Surrogate-model predictions

1. ZrHfO$_{4}$ (Pc, monoclinic), yttrium-on-hafnium substitution next to a scandium-on-hafnium substitution (Y$_{Hf}$–Sc$_{Hf}$), an ordered alloy: ML-estimated HSE06 association energy for n-type limit, E$_{F}$ = E$_{c}$ (isolated defects minus complex) -0.15 eV
2. bixbyite Y$_{2}$O$_{3}$, fluorine in an interstitial position next to a gallium-on-yttrium substitution (F$_{i}$–Ga$_{Y}$): surrogate HSE06 association energy for neutral pair from neutral constituents (isolated defects minus complex) 0.55 eV
3. beta-Ga2O3 (C2/m), Mo on Ga's site next to Zr on Ga's site: estimated HSE06 association energy for (Mo$_{Ga}$–Zr$_{Ga}$)$^{•••}$ from Mo$_{Ga}^{••}$ + Zr$_{Ga}^{•}$ (isolated defects minus complex) -0.67 eV
4. GaN, phosphorus-on-nitrogen substitution next to a phosphorus-on-gallium substitution (P$_{N}$–P$_{Ga}$): ML-predicted HSE06 association energy for neutral pair from neutral constituents (isolated defects minus complex) 1.04 eV